Estimated by a model fitted to DFT

diamond-cubic Ge (space group Fd-3m), lutetium replacing a germanium atom beside hydrogen on the germanium site | estimated HSE06 | binding energy (positive if they attract) (H_Ge(-3) + Lu_Ge(+1) → H_Ge–Lu_Ge(-2)) 1.57 eV